Formula & Method & Remark & Interfacial cleavage energy [J/m²] \\
\hline
Cd (0001) coating on WB (110) (α-MoB structure) & ML-r²SCAN+rVV10 & this method failed a lab check & 1.62 \\
Os (0001) coating on B$_2$O$_3$ (01$\bar{1}$1) (trigonal boria structure) & ML-r²SCAN+rVV10 & this method failed a lab check & 0.54 \\
Ca (111) coating on SrVO$_3$ (110) (cubic perovskite structure) & ML-r²SCAN+rVV10 & this method failed a lab check & 2.23 \\
Co (0001) coating on Hf-terminated SrHfO$_3$ (010) (orthorhombic perovskite structure) & ML-r²SCAN+rVV10 & this method failed a lab check & 1.47 \\
Cu (111) coating on TiSi$_2$ (111) (C54 structure) & ML-r²SCAN+rVV10 & this method failed a lab check & 2.76 \\
Rh(001) on VSi2(11−21) (C40 structure) & ML-r²SCAN+rVV10 & this method failed a lab check & 5.18 \\
Ni (111) coating on B-terminated VB$_2$ (0001) (aluminium diboride structure) & ML-r²SCAN+rVV10 & this method failed a lab check & 4.63 \\
CuAu (101) coating on Si-terminated Mo$_3$Si (110) (A15 structure) & ML-r²SCAN+rVV10 & this method failed a lab check & 2.78 \\
Al$_3$Sc (111) coating on PtSi (111) (MnP structure) & ML-r²SCAN+rVV10 & this method failed a lab check & 2.59 \\
Au (001) coating on TaC (110) (rock salt structure) & ML-r²SCAN+rVV10 & this method failed a lab check & 3.03 \\
Y (0001) coating on Mo$_2$C (111) (ζ-Fe2N structure) & ML-r²SCAN+rVV10 & this method failed a lab check & 3.46 \\
Au (111) coating on NiGe (210) (MnP structure) & ML-r²SCAN+rVV10 & this method failed a lab check & 2.12 \\